Does anyone have the ML-estimated atomic volume Ω of CoNa2S2O8 handy?
It's 12.13 Å³.

Does anyone have the ML-estimated Youngs modulus of SmNbZrFeWC5 handy?
It's 340 GPa.